Note that the room-temperature ML-estimated volume per atom of Y5Al9C2 is 17.9 Å³. Note that the room-temperature ML-estimated linear thermal expansion coefficient of BaGeN2 is 7.5 10⁻⁶ K⁻¹. Note that the room-temperature ML-estimated fundamental gap of Cu0.02Zn0.98S is 3.83 electronvolts.